ML-r2SCAN gives Ba2CdZn2S5 (I-4m2) a max. e31,f (clamped film) of 0.357 C/m2.

ML-r2SCAN gives Sr2Pd3ZnP4 (P-4m2) a R at λ = 550 nm of 35.2 %.

ML-HSE06 gives Ho on Hg's site in HgTe (P3221) (remark: further charges may be stable; 4f levels left out) a (+/0) thermodynamic transition level below the conduction band edge of 0.02 eV.

ML-r2SCAN predicts that CrNi2Pd (P4/mmm) has a second-order elastic constant C33 of 242 GPa.

ML-r2SCAN+rVV10 shifted to the HSE06 gap gives Rb2ZnS2 (Ibam) an estimated absorption onset relative to the band gap of 0.154 eV.

ML-r2SCAN shifted to the HSE06 gap gives RbTlCaF4 (C2/c) a direct-transition absorption onset at α = 1 × 10⁴ cm⁻¹ of 5.52 eV.

ML-r2SCAN+rVV10 shifted to the HSE06 gap gives C16H17VO2 (P-1) a direct absorption coefficient at 589 nm of 0.0 per μm.

ML-r2SCAN+rVV10 predicts that AgIn5Te8 (C2) has a DOS effective mass m*_DOS (holes) of 1.15 m0.